Machine-learning estimates, not calculations

Compound & Case & Method & Result \\
\hline
polar orthorhombic HfO2 & +3 state of Re interstitial & ML-predicted r2SCAN & migration barrier 2.87 eV \\
3C-SiC & Hf in interstitial configuration in charge state +1 & ML-estimated HSE06 & energy barrier for diffusion (excluding formation) 1.81 eV \\
zinc-blende ZnS & +1 state of interstitially diffusing Pd & ML-predicted HSE06 & migration barrier 0.31 eV \\